Estimates from a network trained on simulations for possibly hypothetical materials (not simulated directly)

I4/mmm Ca4P2O (001) deposited on Fm-3m SrO (100); ML-r2SCAN+rVV10 with HSE06 band edges; valence-band offset (film minus the substrate): 2.42 eV
C2/c Y2SiO5(11-1) on I-42m Cu2WS4(001); ML-r2SCAN+rVV10 with HSE06 band edges; valence-band offset (film minus the substrate): -0.71 eV